Within ML-r2SCAN with HSE06 band edges, a selenium-on-oxygen antisite in Ag2Al2SeO3 in C2, no. 5 (at the defect's most favorable μ limit) (remark: further charges may be stable) is found to have a midgap formation energy of 1.8 eV.
A missing sulfur atom in Ge3Pt2S3 in R-3, no. 148 (at the defect's most favorable μ limit) was studied in ML-r2SCAN with HSE06 band edges (remark: further charges may be stable), where its midgap formation energy equals 2.0 eV.
Within an ML model of the study of a defect (r2SCAN+rVV10, against HSE06's band edges), substitutional fluorine on the tellurium site in magnesium telluride (MgTe) in F-43m, no. 216 (remark: further charges may be stable) is found to have a ΔEf of the defect at midgap under optimal growth conditions for its formation of 1.6 eV.
Within ML-r2SCAN with HSE06 band edges, a zinc interstitial in ordered Mg0.2Zn0.8Se in I-4m2, no. 119 (at the defect's most favorable μ limit) (remark: further charges may be stable) is found to have a midgap formation energy of 1.6 eV.
Substitutional phosphorus on the sulfur site in BaAl4S7 in Pmn2_1, no. 31 (at the defect's most favorable μ limit) was studied in ML-r2SCAN with HSE06 band edges (remark: further charges may be stable), where its midgap formation energy equals 0.8 eV.
Within an ML model of the study of a defect (r2SCAN+rVV10, against HSE06's band edges), magnesium in an interstitial position in tetraarsenic pentasulfide (As4S5) in P2_1/m, no. 11 (remark: further charges may be stable) is found to have a ΔEf of the defect at midgap under optimal growth conditions for its formation of 2.0 eV.
Within ML-r2SCAN with HSE06 band edges, an indium interstitial in Hf15AlIn7TcO44 in Pbca, no. 61 (at the defect's most favorable μ limit) (remark: further charges may be stable) is found to have a midgap formation energy of 4.0 eV.
Within ML-r2SCAN with HSE06 band edges, a calcium interstitial in calcium orthogermanate (Ca2GeO4) in P2_1/c, no. 14 (at the defect's most favorable μ limit) (remark: further charges may be stable) is found to have a midgap formation energy of 2.5 eV.